Provenance: each value below was estimated by a machine-learned model emulating the named method, and none was calculated or measured. Some random noise has been added.

The predicted interfacial dopant segregation energy for the IrO2 (rutile type)/Si(001) heterointerface hosting the Zr interstitial (remark: an idealized interface), using surrogate r2SCAN, is -2.0 eV.
The surrogate HSE06 data give the neutral binding energy (referenced to the two isolated neutral defects, positive if pairing is favoured) for a complex of the Cr_i defect and the Cu-on-Si substitution at nearest-neighbour separation in Si (Fd-3m) as about 1.82 eV.
This section concerns Sn(100) on HfN(001) (rock salt structure) with S impurities at 7.1e14 cm⁻² between them (remark: this method has passed no lab check, and failed one on pairs that react), whose relaxed work of adhesion in surrogate r2SCAN+rVV10 is 0.9 J/m².
Density functional theory with surrogate r2SCAN puts the interfacial segregation energy (energy at the preferred interface site, taking the semiconductor interior as zero) for Cl at an interstitial site at the Si(001) face beneath a layer of Cr3Si (A15) (remark: an idealized interface) at about -1.9 eV.
In surrogate HSE06, the association energy (energy released on pairing, with all species neutral) associated with H at an interstitial site adjacent to Cu at an interstitial site in zinc-blende GaSb is 1.5 eV.
[surrogate r2SCAN] The relaxed work of separation for an interface holding 11.4 B atoms per square nanometre between Os(0001) and C-ended tungsten carbide-type WC(0001) (remark: not checked against measurements) is 2.84 J/m2.
System: an interface between YSi and Ge(110) containing the Ru_i defect (remark: an idealized interface); functional: surrogate r2SCAN; interface segregation energy: -3.0 eV.
The surrogate r2SCAN number for the segregation energy (minimum dopant energy over interface sites minus its energy within the semiconductor) of the Sc3Si5/Ge(001) interface with Zn at a site normally held by Ge (remark: an idealized interface) is -0.8 eV.
For reference, the surrogate HSE06 trapping energy (energy released when the neutral cluster binds one more neutral interstitial) for the C interstitial held at a vacancy whose nearest neighbours include one Zn in germanium is about 5.2 eV.
Applied to an extra Mo atom between lattice sites added to the Ga2V complex in germanium, surrogate HSE06 gives the interstitial detachment energy (cost of moving the added interstitial far from the cluster, all species neutral) as about 2.4 eV.
Surrogate r2SCAN segregation energy per atom (most stable interface position minus a position inside the semiconductor) for the N_i defect at the interface of Si(001) with an overlayer of Lu5Si3 (remark: an idealized interface): about -2.0 eV.
In the surrogate r2SCAN description of the ZrCu5 (relaxed from COD 1524372)/Si(111) heterointerface hosting the Pt interstitial (remark: an idealized interface), the dopant segregation energy (positive if the dopant prefers the semiconductor interior to every interface site) is -2.8 eV.
Surrogate HSE06 puts the defect-pair binding energy for a pair of adjacent defects in SiGe, ordered as zinc blende (the real alloy is random) comprising the Al interstitial and an interstitial S atom (remark: all defects neutral) at 1.42 eV.
